Properties predicted by machine learning for known or invented materials

Crystal & Space group & System & Method & Result \\
\hline
SrBaRhSi (strontium barium rhodium silicide) & R3m & - & ML-r2SCAN+rVV10 & interband ε2 (0.5 eV) 44 \\
ordered Rb$_{2}$Se$_{0.125}$S$_{0.875}$ & Cmc2$_{1}$ & at 300 K & ML-r2SCAN+rVV10 & median lifetime (heat carriers) 9 ps \\